Estimates from a network trained on simulations for known or invented materials:

Sr<sub>3</sub>SnO(100) (Pm-3m) on a MgGeAs<sub>2</sub>(001) (I-42d) substrate, lattice match 2
functional: ML-r²SCAN+rVV10
remark: this method failed a lab check
work of separation W<sub>sep</sub>: 1.9 J m⁻²

amorphous Tb<sub>0.9</sub>Zr<sub>0.1</sub>O<sub>1.55</sub> gate dielectric on 4H-SiC
functional: ML-r²SCAN with hybrid band edges
remark: a learned potential made the glass; this method failed a lab check; 4f levels left out
band offset CBM(insulator) − CBM(semiconductor): -0.2 eV

Th<sub>9</sub>H<sub>22</sub>ClNO<sub>6</sub> (P-1)
functional: ML-r²SCAN+rVV10
conduction-band effective mass: 5 m₀

CaNi<sub>4</sub>O<sub>8</sub> (R-3m), oxygen vacancy hopping, ion charge: -2, path: the easiest
functional: ML-r²SCAN+U on a learned potential's paths
barrier height for migration: 1.6 eV

K<sub>3</sub>La<sub>3</sub>Hg<sub>2</sub>S<sub>8</sub> (R-3m)
functional: ML-r²SCAN
modulus of elasticity in shear: 15 GPa

HfGeTe<sub>4</sub>(010) (Cmc2<sub>1</sub>)/PbSe(100) (Fm-3m) interface
functional: ML-r²SCAN+rVV10 with HSE06 band edges
band offset VBM(film) − VBM(substrate): -0.1 eV

amorphous Al70Ge18B12 oxide
functional: ML-r²SCAN with HSE06's shift
remark: a learned potential made the glass; this method failed a lab check
estimated Tauc bandgap E<sub>g</sub>: 5.0 eV

Mn<sub>2</sub>Au<sub>4</sub>Zn<sub>3</sub> (C2/m)
functional: ML-r²SCAN, from the Fermi surface
mean plasma frequency: 5.2 eV

ZnF<sub>2</sub>(100) (P4<sub>2</sub>/mnm)/Na<sub>2</sub>O(110) (Fm-3m) interface
functional: ML-r²SCAN+rVV10 with HSE06 band edges
band offset VBM(film) − VBM(substrate): -2.8 eV

Lu<sub>3</sub>ZrVGe<sub>8</sub>(10-12) (P-3m1)
functional: ML-RPBE
E<sub>ads</sub>(N) from RPBE: -0.7 eV

Mg8CrIr7O48 (R-3)
functional: ML-r²SCAN
modulus of elasticity in shear: 33 GPa

Ga (I4/mmm), dilute Tc solute
functional: ML-r²SCAN
solution enthalpy referenced to the pure solute element: -0.1 eV